Formula  Symmetry  Method  Result
Sc4TiPt5  P4/mmm  ML-r²SCAN, from the Fermi surface  mean intraband plasma frequency 5.67 eV
SmAgTe2  Pnma  ML-r2SCAN  ε_∞ (r2SCAN) 9.7